Machine-learning estimates, not calculations

Within estimated r2SCAN+rVV10, Au(100)/PrPt2(100) is found to have a separation work of 2.92 J m⁻². MgAg(110)/Fe3C(110) was studied in estimated r2SCAN+rVV10, where its separation work equals 2.31 J m⁻². Ir2Si(100)/Sr3Ti2O7(001) was studied in estimated r2SCAN+rVV10 (remark: this method failed a lab check: work of separation), where its separation work equals 1.66 J m⁻². Ca4Al6O13(100)/GaSb(100) was studied in estimated r2SCAN+rVV10, where its separation work equals 0.74 J m⁻². Within estimated r2SCAN+rVV10, P6/mmm HfB2(10-11) on Fm-3m Na2S(111) (remark: this method failed a lab check: work of separation) is found to have a separation work of 0.6 J m⁻². Fm-3m Cu(111) on Pmmn Cu3Al(021) was studied in estimated r2SCAN+rVV10, where its separation work equals 3.43 J m⁻². TiAlN2(001) [rock salt (100)]/RuSb2(101) was studied in estimated r2SCAN+rVV10 (remark: this method failed a lab check: work of separation), where its separation work equals 1.84 J m⁻². PdCoO2(0001)/rhombohedral InSe(0001) was studied in estimated r2SCAN+rVV10 (remark: this method failed a lab check: work of separation), where its separation work equals 1.78 J m⁻². Pd4S(100)/LuS(100) was studied in estimated r2SCAN+rVV10, where its separation work equals 3.14 J m⁻². RbDyO2(0001)/La2O2S(0001) was studied in estimated r2SCAN+rVV10, where its separation work equals 0.24 J m⁻². Within estimated r2SCAN+rVV10, FeNi(100)/LiPd(0001) is found to have a separation work of 3.73 J m⁻². Within estimated r2SCAN+rVV10, Ru2Si(001)/Cr3C(011) is found to have a separation work of 5.13 J m⁻².